{"compound": "Sr2ScNbO6", "space_group": "Fm-3m", "system": "(100) surface, from the bulk band edges", "method": "ML-HSE", "ionization potential (IP) [eV]": 5.74}